Surrogate-model predictions

1. monoclinic ZrO2, Mo at a Zr site next to a Li_i interstitial: ML-HSE06 binding energy (positive if they attract) (Mo_Zr(+1) + Li_i(+1) → Mo_Zr–Li_i(+2)) -0.04 eV
2. bixbyite In2O3, Ti_In-In_i complex: estimated HSE06 neutral-state association energy 0.18 eV
3. monoclinic HfO2, nearest-neighbour pair of the Re-on-Hf substitution and the F_O substitutional defect: ML-HSE06 defect-pair binding energy for F_O(+1) + Re_Hf(0) → F_O–Re_Hf(+1) 0.02 eV
4. silicon, F_i-Fe_i pair: ML-predicted HSE06 neutral binding energy 1.26 eV